Calculated results with some random noise added

{"compound": "monoclinic ZrO₂", "system": "hafnium-hafnium pair (Hf_Zr–Hf_Zr)", "method": "approximate DFT-HSE06", "binding energy (positive if they attract) (between neutral defects) [eV]": -0.57}
{"compound": "4H-SiC", "space_group": "No. 186", "system": "fluorine-magnesium pair (F_C–Mg_Si)", "method": "approximate DFT-HSE06", "binding energy (positive if they attract) (F_C(+1) + Mg_Si(-2) → F_C–Mg_Si(-1)) [eV]": 2.91}
{"compound": "ferroelectric orthorhombic HfO₂", "system": "aluminum-lanthanum pair (Al_Hf–La_Hf)", "method": "approximate DFT-HSE06", "binding energy (positive if they attract) (Al_Hf(-1) + La_Hf(-1) → Al_Hf–La_Hf(-2)) [eV]": 0.18}
{"compound": "wurtzite GaN", "system": "arsenic-fluorine pair (As_N–Fᵢ)", "method": "approximate DFT-HSE06", "remark": "As_N–F_i can rearrange into a lower defect; F_i can rearrange into a lower defect", "binding energy (positive if they attract) (between neutral defects) [eV]": 1.18}